Surrogate-model predictions (not first-principles results)

We ran ML-r2SCAN with HSE06 band edges on a film of Pt₃Sn on CdZnTe₂ (110) (remark: this method failed a lab check) and found that its n-type Schottky barrier height is 0.66 eV.